# Estimates from a network trained on simulations for possibly hypothetical materials

ML-r2SCAN+rVV10 gives rhombohedral AgScO2(11-20) on a tetragonal Cu2ZnSiTe4(001) substrate (remark: this method failed a lab check) an ideal work of separation of 0.84 J m⁻².
ML-r2SCAN with HSE06's shift predicts that amorphous Ba0.45Al0.28Ti0.27OxNy (N/(N+O) = 0.3) (remark: a learned potential made the glass; this method failed a lab check) has an estimated optical band gap Eg from the Tauc plot of 3.55 eV.
ML-r2SCAN predicts that Mg3(SO4)2(OLi)2 (space group P43212) has a mh of 12.5 m0.
ML-r2SCAN+rVV10 gives Bi(HSeS3)(SeS3) (space group Cc) a me* of 1.19 m0.
ML-r2SCAN predicts that the (001) surface of SrHgCl4 (space group I41/a) has an IP of 7.91 eV.
ML-r2SCAN+rVV10 gives amorphous Pd73P27 oxynitride with 66% N (remark: a learned potential made the glass) an elastic modulus (E) of 75 GPa.
ML-r2SCAN predicts that Ca2MgPt2Sn3 (space group Imm2) has a Drude plasma energy ħΩ_p of 3.95 eV.
ML-r2SCAN gives NdSc2W2 (space group P4/mbm) a Drude plasma energy ħΩ_p of 3.07 eV.
ML-r2SCAN+rVV10 gives the (100) surface of KSbO3 (space group Pmc21) an IP of 4.75 eV.
ML-r2SCAN+D3 gives amorphous As62S38 (remark: a learned potential made the glass) a ΔEf of 0.02 eV per atom.
ML-r2SCAN+rVV10 gives Cs2Ga6Sn3Te14 (space group P-3m1) a Tr(κL)/3 of the isotopically pure material at room temperature (BTE, r2SCAN functional) of 0.52 W/(m K).
ML-GW (G₀W₀@r2SCAN) predicts that Cs2RbScBr6 (space group C2/c) has an estimated E_gap of 6.29 eV.